- Ti3Mn3As6P (R3m): ML-r²SCAN energy of zero-point lattice vibrations 35.0 meV atom⁻¹
- CrCu2Sb3Pd3 (P4/nmm): ML-r²SCAN Js 0.005 T
- KAlTe2 (I4/mcm): ML-r2SCAN+rVV10 cohesive energy per atom 3.37 eV per atom
- Li2FeSnSe4 (P-42m): ML-r2SCAN+U and PBEsol+U C11 49 GPa